Values estimated by a neural network

Task: estimate the ML-r2SCAN+rVV10 result for a ZnF₂(101)/SrMoO₄(101) junction (remark: this method failed a lab check).
Answer: work of separation 0.75 J/m^2

Task: estimate the ML model of a learned potential result for Al₀.₅₉Sc₀.₂₇Ti₀.₀₇Si₀.₀₇Ox glass.
Answer: ρ_mass 3.17 g/cm^3

Q: What does ML-r2SCAN+rVV10 give for Sr₄MgAs₈Se₁₂I₂O₁₂ (space group P3̄, trigonal)?
A: The estimated electronic band gap is 1.79 eV.

Q: What does ML-r2SCAN+rVV10 give for HgCON2H4Cl2 (space group P-1)?
A: The average electron effective mass is 0.70 m₀.